Machine-learning estimates, not calculations

surrogate r²SCAN+rVV10 run on BiInO₃(100)/BeTe(100) finished: work per unit area to separate the interface into two free surfaces = 1.6 J m⁻²
surrogate r²SCAN+rVV10 run on Pnma Ru2Si(010) on F-43m GaSb(110) (remark: this method failed a lab check: work of separation) finished: work per unit area to separate the interface into two free surfaces = 2.4 J m⁻²
surrogate r²SCAN+rVV10 run on Y₃Ge₄(001)/V₃B₂(100) finished: work per unit area to separate the interface into two free surfaces = 3.2 J m⁻²
surrogate r²SCAN+rVV10 run on MoP₂(010)/Rb₂PtS₂(001) (remark: this method failed a lab check: work of separation) finished: work per unit area to separate the interface into two free surfaces = 0.6 J m⁻²
surrogate r²SCAN+rVV10 run on TiSi₂(010) [Cmcm]/Cu₃VS₄(100) (remark: this method failed a lab check: work of separation) finished: work per unit area to separate the interface into two free surfaces = 1.6 J m⁻²
surrogate r²SCAN+rVV10 run on LaZn(110)/NiB(010) finished: work per unit area to separate the interface into two free surfaces = 2.9 J m⁻²
surrogate r²SCAN+rVV10 run on ThRh₃(110)/Zr₅Si₃(101̄0) finished: work per unit area to separate the interface into two free surfaces = 5.4 J m⁻²
surrogate r²SCAN+rVV10 run on Pd₇Se₂(100)/Cr₃Si(111) finished: work per unit area to separate the interface into two free surfaces = 4.1 J m⁻²